Estimated by a model fitted to DFT

formula; symmetry; case; theory; result
wurtzite ZnO; -; K on Zn's site next to Se on O's site; estimated HSE06; complex binding energy, K_Zn(+1) + Se_O(+2) → K_Zn–Se_O(+3) 2.62 eV
wurtzite AlN; -; single Zn atom replacing Al and Y substituting for Al on neighbouring sites; ML-predicted HSE06; binding energy for E_F pinned at the valence band's top 0.11 eV
monoclinic ZrO2; -; first-neighbour pair formed by the Li interstitial and the N-on-O substitution; estimated HSE06; complex binding energy, N_O(-1) + Li_i(+1) → N_O–Li_i(0) 0.37 eV
BN; F-43m; molybdenum in place of one boron atom paired with an extra, interstitial chromium atom; estimated HSE06; binding energy for all-neutral constituents 2.45 eV
beta-Si3N4; -; B on Si's site next to Na on Si's site; ML-HSE06; binding energy evaluated at mid-gap -0.59 eV
InGaZnO4; P2/m; complex of Fe at a Ga site and a Mg_Ga substitution, an ordered alloy; estimated HSE06; equilibrium binding energy at mid-gap 0.05 eV
θ-Al2O3; -; complex of a single K atom replacing Al and substitutional Mg on the Al site at nearest-neighbour separation; estimated HSE06; reaction energy gain for K_Al(0) + Mg_Al(-1) → K_Al–Mg_Al(-1) 0.49 eV
monoclinic HfO2; P21/c; Mg substituting for Hf paired with a Cr interstitial; surrogate HSE06; pair binding energy (Mg_Hf(-2) + Cr_i(+4) → Mg_Hf–Cr_i(+2)) 3.3 eV
bulk 2H-MoS2; -; Mg substituting for Mo and the Cl_S substitutional defect side by side; surrogate HSE06; binding energy when E_F lies at the conduction band's bottom 1.25 eV
ZrSiO4; I41/amd; Be_Si-V_Zr complex; ML-HSE06; binding energy (positive if they attract) (between neutral defects) 1.81 eV
diamond; -; complex of P in place of one C atom and an extra, interstitial K atom; ML-estimated HSE06; binding energy at E_F = the conduction band's bottom 1.41 eV
α-quartz SiO2; -; substitutional arsenic on the oxygen sublattice next to niobium substituting for silicon; ML-HSE06; binding energy of the pair in charge state -2 0.33 eV
silicon; -; F_i-K_i pair; ML-estimated HSE06; binding energy (positive if they attract) (between neutral defects) 1.54 eV
HfZrO4; Pc; nearest-neighbor pair of a H_i interstitial and a lithium atom occupying a zirconium site, an ordered alloy; estimated HSE06; binding energy (positive if they attract) (Fermi level at the conduction band's bottom) 0.02 eV
wurtzite GaN; P63mc; nearest-neighbor pair of a nitrogen interstitial and a beryllium interstitial; ML-HSE06; Fermi-level-dependent binding energy at the conduction band's bottom 2.66 eV
3C-SiC; F-43m; K_C-Pd_C pair; ML-HSE06; binding energy (positive if they attract) (K_C(-1) + Pd_C(0) → K_C–Pd_C(-1)) 1.5 eV
alpha-quartz GeO2; -; first-neighbour pair formed by one Cl atom in an interstitial position and S on the O sublattice; ML-predicted HSE06; defect-pair binding energy for S_O(0) + Cl_i(-1) → S_O–Cl_i(-1) 0.58 eV
zinc-blende InP; -; Ge in place of one In atom next to a Se_P substitution; ML-estimated HSE06; E_B (neutral) -0.37 eV
A-type La2O3; -; Sr on the La sublattice paired with Re substituting for La at nearest-neighbour distance; ML-predicted HSE06; binding energy (positive if they attract) (between neutral defects) 3.6 eV
ZB GaAs; -; C_As-Ta_Ga complex; ML-predicted HSE06; binding energy (positive if they attract) (C_As(-1) + Ta_Ga(+2) → C_As–Ta_Ga(+1)) 0.65 eV
rock-salt MgO; -; single Be atom replacing Mg with the Hf_Mg substitutional defect as its nearest neighbour; ML-HSE06; binding energy (positive if they attract) (between neutral defects) 0.81 eV
bromellite (BeO); -; Li-on-Be substitution as a nearest neighbour of one Si atom in place of a host O atom; ML-HSE06; energy lowering upon pairing, Li_Be(-1) + Si_O(+4) → Li_Be–Si_O(+3) 3.83 eV
cuprite Cu2O; -; Sc_Cu substitution next to tellurium replacing an oxygen atom; surrogate HSE06; binding energy (positive if they attract) (Fermi level at the valence band's top) -0.05 eV
diamond-cubic Ge; Fd-3m; Na on Ge's site next to interstitial Co; surrogate HSE06; binding energy (Fermi level at mid-gap) 1.09 eV
bixbyite In2O3; -; P substituting for In as a nearest neighbour of a vacancy on the O sublattice; ML-estimated HSE06; binding energy (positive if they attract) (P_In(+2) + v_O(+2) → P_In–v_O(+4)) -0.2 eV
SiGe, ordered as zinc blende (the real alloy is random); -; interstitial Be next to interstitial Mn; ML-HSE06; pair binding energy for a Fermi level at the conduction band's bottom 0.68 eV